# Output of a DFT surrogate for known or invented materials

TiSnS4 (space group C2/m, no. 12), (001) facet | ML-r²SCAN+rVV10 | surface energy: 0.17 J/m2